Surrogate-model predictions

1. Hf0.5Zr0.5O2 in hafnia's polar orthorhombic form, with Hf and Zr in alternate (001) planes, Mg on Zr's site next to Zn on Zr's site: ML-predicted HSE06 (remark: shallow levels aren't counted) ε(-2/-4) − E_V 1.84 eV
2. monoclinic ZrO2, B_Zr-P_O complex: ML-HSE06 (remark: shallow levels aren't counted) (+7/+6) level measured from the valence band maximum 0.09 eV
3. β-Ga2O3 in C2/m, C on O's site next to Nb on Ga's site: surrogate HSE06 (remark: shallow levels aren't counted) +2/+1 charge-state transition energy above the VBM 2.57 eV
4. m-HfO2, B on Hf's site next to Li on Hf's site: ML-predicted HSE06 (remark: shallow levels aren't counted) thermodynamic -1/-2 level above the valence band 1.43 eV
5. 4H-SiC in P63mc, Fe_C-V_Si complex: estimated HSE06 (remark: shallow levels aren't counted) thermodynamic charge transition level (+2/+1) from the valence band 0.11 eV
6. wurtzite AlN, Fe on Al's site next to Si on Al's site: ML-predicted HSE06 (remark: shallow levels aren't counted) +1/0 charge-state transition energy above the VBM 2.74 eV
7. bixbyite In2O3, Ni_In-Li_i pair: surrogate HSE06 (remark: shallow levels aren't counted) E(+2/+1) − E_VBM 0.42 eV
8. Si-I, one Pd atom in place of a host Si atom immediately neighbouring the Mo_Si substitutional defect: ML-predicted HSE06 (remark: shallow levels aren't counted) thermodynamic +1/0 level above the valence band 0.69 eV
9. zinc-blende SiGe in F-43m, Zn-on-Si substitution in the first coordination shell of an extra Cu atom between lattice sites, an ordered alloy: surrogate HSE06 (remark: shallow levels aren't counted) energy of the 0/-1 transition above the valence band top 0.13 eV
10. rutile SnO2 in P42/mnm, nearest-neighbor pair of substitutional Te on the O sublattice and substitutional O on the Sn sublattice: ML-HSE06 (remark: shallow levels aren't counted) transition level above valence band (0/-1) 2.6 eV
11. zircon-type HfSiO4, first-neighbour pair formed by Fe at a site normally held by Hf and C substituting for O: ML-estimated HSE06 (remark: shallow levels aren't counted) transition level above valence band (+2/+1) 2.87 eV
12. hexagonal La2O3 in P-3m1, single Ti atom replacing La and Ge occupying one La site on neighbouring sites: ML-HSE06 (remark: shallow levels aren't counted) 0/-1 thermodynamic level (from VBM) 3.95 eV
13. wurtzite GaN in P63mc, Al on the Ga site paired with a Nb atom occupying a Ga site: ML-predicted HSE06 (remark: shallow levels aren't counted) +2/+1 thermodynamic level (from VBM) 2.08 eV
14. hexagonal GeO2, Be on Ge's site next to Mg on Ge's site: estimated HSE06 (remark: shallow levels aren't counted) +1/0 level, VBM-referenced 0.78 eV
15. α-quartz SiO2, Li_i interstitial next to interstitial Na: ML-estimated HSE06 (remark: shallow levels aren't counted) +2/0 level, VBM-referenced 5.12 eV
16. 2H-MoS2 in P63/mmc, Nb occupying one Mo site adjacent to the F-on-S substitution: ML-predicted HSE06 (remark: shallow levels aren't counted) (0/-1) level measured from the valence band maximum 1.08 eV
17. cubic diamond (C), Cu interstitial next to the Sn-on-C substitution: ML-estimated HSE06 (remark: shallow levels aren't counted) ε(+1/0) − E_V 3.4 eV
18. θ-Al2O3 in C2/m, Se substituting for O in the first coordination shell of the As_O substitutional defect: ML-HSE06 (remark: shallow levels aren't counted) E(+2/+1) − E_VBM 1.67 eV
19. romarchite (SnO), first-neighbour pair formed by a single Sn vacancy and the S_O substitutional defect: ML-estimated HSE06 (remark: shallow levels aren't counted) 0/-1 ionization level above the VBM 0.36 eV
20. bixbyite Y2O3, 1NN complex of an extra H atom between lattice sites with substitutional Zn on the Y site: ML-estimated HSE06 (remark: shallow levels aren't counted) (+1/0) level measured from the valence band maximum 0.8 eV
21. cubic GaAs, substitutional Cl on the As sublattice paired with a missing Ga atom: ML-predicted HSE06 (remark: shallow levels aren't counted) transition level above valence band (+1/0) 0.1 eV
22. zinc-blende ZnTe, C at a Te site paired with S replacing a Te atom: ML-predicted HSE06 (remark: shallow levels aren't counted) 0/-2 level relative to the VBM 0.37 eV
23. β-Si3N4 in P63/m, first-neighbour pair formed by an extra Fe atom between lattice sites and As occupying one Si site: surrogate HSE06 (remark: shallow levels aren't counted) +2/+1 ionization level above the VBM 2.1 eV
24. cuprite (Cu2O), substitutional Cl on the O site in the first coordination shell of C on the Cu sublattice: estimated HSE06 (remark: shallow levels aren't counted) transition level for +2/+1 relative to the VBM 0.31 eV
25. diamond-cubic Ge in Fd-3m, Be_Ge-V_Ge pair: surrogate HSE06 (remark: shallow levels aren't counted) thermodynamic charge transition level (0/-1) from the valence band 0.08 eV
26. rutile TiO2, In on the Ti site paired with a vacancy on the O site: ML-estimated HSE06 (remark: shallow levels aren't counted) location of ε(+2/+1) above the valence band edge 0.31 eV
27. CuAu-I ordered InGaAs2, nearest-neighbor pair of substitutional N on the As sublattice and B in place of one Ga atom, an ordered alloy: ML-estimated HSE06 (remark: shallow levels aren't counted) (0/-2) level measured from the valence band maximum 0.55 eV
28. bulk 2H-WSe2, F on Se's site next to interstitial Co: ML-predicted HSE06 (remark: shallow levels aren't counted) transition level above valence band (+2/+1) 0.4 eV
29. rhombohedral LaAlO3, first-neighbour pair formed by the Na_Al substitutional defect and an extra Cu atom between lattice sites: surrogate HSE06 (remark: shallow levels aren't counted) energy of the +3/+1 transition above the valence band top 0.48 eV
30. zincite (ZnO), complex of S occupying one O site and interstitial Mn at nearest-neighbour separation: estimated HSE06 (remark: shallow levels aren't counted) +3/+2 level relative to the VBM 0.64 eV
31. 2H-WS2, potassium atom occupying a tungsten site next to silicon at a tungsten site: estimated HSE06 (remark: shallow levels aren't counted) ε(-1/-2) above the valence band maximum 0.9 eV
32. wurtzite BeO in P63mc, Li-on-Be substitution immediately neighbouring the Ge_Be substitutional defect: ML-HSE06 (remark: shallow levels aren't counted) E(-1/-3) − E_VBM 8.68 eV